Properties predicted by machine learning for materials that may not exist (not simulated directly).

Q: What does ML-DFT (r2SCAN) give for BaLa5Mg4 (P4/mmm)?
A: The reflectivity at the dip is 56.1 %.